Within ML-r2SCAN with HSE06 band edges, Sr<sub>O</sub> in InAlO<sub>3</sub> (space group P6<sub>3</sub>/mmc) (growth conditions most conducive to defect formation) (remark: further charges may be stable) is found to have a formation energy with Fermi level at valence band top (charge +1) of 3.95 eV. P<sub>Si</sub> in HfSnSi<sub>2</sub>O<sub>7</sub> (space group C2) (growth conditions most conducive to defect formation) was studied in ML-r2SCAN with HSE06 band edges (remark: further charges may be stable), where its formation energy with Fermi level at valence band top (charge +1) equals -0.90 eV. Within ML-r2SCAN with HSE06 band edges, Pt vacancy in In2PtO5 (space group Cmcm) (in the growth that favours it most) (remark: further charges may be stable) is found to have a formation energy with Fermi level at valence band top (charge +1) of 5.21 eV. Within ML-r2SCAN with HSE06 band edges, Se<sub>Al</sub> in Mg<sub>3</sub>Al<sub>2</sub>Se<sub>6</sub> (space group C2/c) (growth conditions most conducive to defect formation) (remark: further charges may be stable) is found to have a formation energy with Fermi level at valence band top (charge +1) of 0.58 eV. Within ML-r2SCAN with HSE06 band edges, Mn on Sn's site in Be2SnSiAs4 (space group I-4) (in the growth that favours it most) (remark: further charges may be stable) is found to have a formation energy with Fermi level at valence band top (charge +1) of 1.30 eV. Within ML-r2SCAN with HSE06 band edges, V<sub>Mg</sub> in Sr<sub>3</sub>MgSiO<sub>6</sub> (space group R-3c) (growth conditions most conducive to defect formation) (remark: further charges may be stable) is found to have a formation energy with Fermi level at valence band top (charge +1) of 2.74 eV. Within ML-r2SCAN+rVV10 with HSE06 band edges, In on Cd's site in Pd2CdGeS2Se2 (space group C2) (in the growth that favours it most) (remark: further charges may be stable) is found to have a formation energy with Fermi level at valence band top (charge +1) of -0.35 eV. H<sub>i</sub> in Ca<sub>5</sub>MgTe<sub>6</sub> (space group C2/m) (growth conditions most conducive to defect formation) was studied in ML-r2SCAN+rVV10 with HSE06 band edges (remark: further charges may be stable), where its formation energy with Fermi level at valence band top (charge +1) equals 1.13 eV.